# Output of a DFT surrogate (not simulated directly)

| Compound | Space group | Method | Sunlight absorbed by an opaque piece [%] |
|---|---|---|---|
| Ag1 Hg4 O12 Zr3 | Im-3m | ML-DFT-r2SCAN | 77 |
| Ir3 La4 S8 Sr1 | R-3m | ML-DFT-r2SCAN | 69 |
| Li1 Te2 | P4/mmm | ML-DFT-r2SCAN | 21 |
| Cu3 Ni30 Pt2 Sc3 Y2 | Cm | ML-DFT-r2SCAN | 35 |
| Au2 Rh1 Sn1 Zn6 | R-3m | ML-DFT-r2SCAN | 33 |
| Ca2 Fe2 Sn3 | Cmcm | ML-DFT-r2SCAN | 49 |
| Ba4 Ir2 Sc3 | C2/m | ML-DFT-r2SCAN | 51 |
| Ga1 Os2 W1 | P4/mmm | ML-DFT-r2SCAN | 43 |
| Co1 Fe4 Ir2 Ni4 Y6 | C2/m | ML-DFT-r2SCAN | 42 |
| Pd2 Pt2 Th1 | I4/mmm | ML-DFT-r2SCAN | 46 |
| In1 S7 Sb4 | P-3m1 | ML-r²SCAN+rVV10 | 58 |
| Al3 Nb1 V2 | Cmmm | ML-DFT-r2SCAN | 41 |
| Co3 In1 Mg2 | Cmmm | ML-DFT-r2SCAN | 42 |
| Co1 Cu1 Ir1 Mg1 | F-43m | ML-DFT-r2SCAN | 36 |
| Hf2In4Ga | R3m | ML-DFT-r2SCAN | 39 |
| Ba2 Sb1 Se6 Zr1 | Fm-3m | ML-r²SCAN+rVV10 | 68 |
| zirconium diarsenide | Fddd | ML-DFT-r2SCAN | 49 |
| Ni1 P2 Si1 | Imm2 | ML-DFT-r2SCAN | 56 |
| Co3 Pd1 Y4 | Pm | ML-DFT-r2SCAN | 43 |
| Hf1 In6 V1 | I-42m | ML-DFT-r2SCAN | 41 |
| As1 C1 V2 | P63/mmc | ML-DFT-r2SCAN | 43 |
| Ir2 Ni1 Y2 | Immm | ML-DFT-r2SCAN | 43 |
| B6 Hf2 Ru1 | Pbam | ML-DFT-r2SCAN | 47 |
| Rh6 Ta1 Ti1 | P4/mmm | ML-DFT-r2SCAN | 36 |
| C2 Sb1 Zr3 | P63/mmc | ML-DFT-r2SCAN | 42 |
| Al3 Rh5 Ti1 Zn1 | Pbam | ML-DFT-r2SCAN | 48 |
| Ba2 Cu1 Pd1 Zn6 | Cmc21 | ML-DFT-r2SCAN | 33 |
| Co2 Mo1 Ti2 | Immm | ML-DFT-r2SCAN | 38 |
| Bi1 N3 Sc4 | P63/mmc | ML-DFT-r2SCAN | 43 |
| Co4 Ga3 Rh2 Zn3 | P4/mmm | ML-DFT-r2SCAN | 43 |
| Ag1 Au1 Pd6 | P4/mmm | ML-DFT-r2SCAN | 29 |
| W2Ni3Pt4 | C2/m | ML-DFT-r2SCAN | 38 |